# Estimates from a network trained on simulations for real and hypothetical materials

Within ML-HSE06, Y₂Ni₃PtAs₄ in P4̄m2 is found to have a predicted band gap of 0.00 eV.

Within ML-HSE06, Y₂RhCu in Fm3̄m is found to have a predicted band gap of 0.00 eV.

Within ML-HSE06, SH₄BaN₆O₄ in P1̄ is found to have a predicted band gap of 5.99 eV.

Within ML-HSE06, DyNi₃As₂ in C2/m (remark: 4f levels left out) is found to have a predicted band gap of 0.00 eV.

Na2W2O7 in Cmce was studied in ML-HSE06, where its predicted band gap equals 5.38 eV.

Within ML-HSE06, AlB₁₅As₈P₈ in C2 is found to have a predicted band gap of 1.66 eV.

Si₂O₃(SO₃) in C2/m was studied in ML-HSE06, where its predicted band gap equals 6.74 eV.

GdMgScO₄ in Pnma was studied in ML-HSE06, where its predicted band gap equals 5.34 eV.

Within ML-HSE06, rubidium hexafluoronickelate(IV) in Fm3̄m is found to have a predicted band gap of 4.57 eV.

LiY₃SiTe₇ in P6₃ was studied in ML-HSE06, where its predicted band gap equals 1.54 eV.

Within ML-HSE06, LaVO4 in Cmcm is found to have a predicted band gap of 5.04 eV.

Within ML-GW (G0W0@r2SCAN), Na₂AlReH₁₂ in Cc is found to have a predicted band gap of 6.68 eV.

SrTi(VO₄)₂ in C2/m was studied in ML-HSE06, where its predicted band gap equals 3.90 eV.

Ba₂YErO₆ in P3̄m1 was studied in ML-HSE06 (remark: 4f levels left out), where its predicted band gap equals 3.72 eV.

BaSrTaTi₂CO₁₀ in C2/c was studied in ML-HSE06, where its predicted band gap equals 2.42 eV.

SnTiCl6 in P-31c was studied in ML-HSE06, where its predicted band gap equals 2.11 eV.

Within ML-DD-RSH-CAM with spin-orbit coupling, magnesium indium oxide in Fd3̄m is found to have a predicted band gap of 5.20 eV.

Within ML-HSE06, SrLa₂Fe₂ZrO₉ in I4/mmm is found to have a predicted band gap of 3.73 eV.

Within ML-HSE06, Cs₂AgLaCl₆ in Fm3̄m is found to have a predicted band gap of 5.40 eV.

Ca₂Ag₈As₃F₃₀ in Amm2 was studied in ML-HSE06, where its predicted band gap equals 0.00 eV.

Cu₂CaGe₅S₁₂ in I4̄ was studied in ML-HSE06, where its predicted band gap equals 2.87 eV.

GdY(PO4)2 in I-4m2 was studied in an ML model of an optimally tuned hybrid with spin-orbit coupling, where its predicted band gap equals 9.24 eV.

Within ML-HSE06, W₂O₇ in P3 is found to have a predicted band gap of 2.92 eV.

AgBiOTe in P4/nmm was studied in ML-HSE06, where its predicted band gap equals 0.67 eV.

Within ML-HSE06, Fr3K2Bi2As3Pb5 in P-1 is found to have a predicted band gap of 0.88 eV.

Within ML-HSE06, Sr₅Mo₂O₁₀ in Cc is found to have a predicted band gap of 1.65 eV.

RbCuMgSe₂ in C2 was studied in ML-G0W0 with spin-orbit coupling, where its predicted band gap equals 3.16 eV.

Within ML-HSE06, Ag₂RaGeO₄ in Pc is found to have a predicted band gap of 2.16 eV.

C₄H₇AsTe₂Cu in P2₁2₁2₁ was studied in ML-HSE06, where its predicted band gap equals 2.55 eV.

Within ML-HSE06, Sr₃NbN₃Cl₂ in P6₃cm is found to have a predicted band gap of 3.23 eV.

Pd2NiP in C2/m was studied in ML-HSE06, where its predicted band gap equals 0.00 eV.

silver bismuth sulfide in Pnma was studied in ML-HSE06+D3, where its predicted band gap equals 1.77 eV.